Estimated by a model fitted to DFT

At the ML-estimated HSE06 hybrid DFT level, a scandium–boron defect pair (ScBe–BBe) in wurtzite BeO in P63mc (remark: shallow levels aren't counted) shows an E_CBM - E(-2/-3) of 1.23 eV.

According to ML-HSE06 hybrid DFT, Ti on Ge's site next to interstitial N in alpha-quartz GeO2 in P3121 (remark: shallow levels aren't counted) has an E_CBM - E(0/-1) of 2.1 eV.

At the estimated HSE06 hybrid DFT level, a phosphorus–carbon defect pair (PZr–CO) in monoclinic O2Zr (remark: shallow levels aren't counted) shows an E_CBM - E(+3/-1) of 2.13 eV.

At the estimated HSE06 hybrid DFT level, a zinc–tantalum defect pair (ZnGa–TaGa) in zincblende AsGa in F-43m (remark: shallow levels aren't counted) shows an E_CBM - E(0/-1) of 0.13 eV.

At the surrogate HSE06 hybrid DFT level, a sulfur–lanthanum defect pair (SF–LaCa) in CaF2 in Fm-3m (remark: shallow levels aren't counted) shows an E_CBM - E(+5/+4) of 9.03 eV.

According to surrogate HSE06 hybrid DFT, Ti on La's site next to interstitial Fe in hexagonal La2O3 in P-3m1 (remark: shallow levels aren't counted) has an E_CBM - E(+5/+4) of 4.42 eV.

At the ML-estimated HSE06 hybrid DFT level, Hf on Al's site next to Nb on Al's site in alpha-Al2O3 in R-3c (remark: shallow levels aren't counted) shows an E_CBM - E(+3/+2) of 4.9 eV.

At the estimated HSE06 hybrid DFT level, P on C's site next to interstitial H in C in Fd-3m (remark: shallow levels aren't counted) shows an E_CBM - E(+2/+1) of 4.77 eV.